Estimated by a model fitted to DFT

1. tin (110)/AuSn (0001) interface: ML-r²SCAN+rVV10 work of separation 1.8 J/m²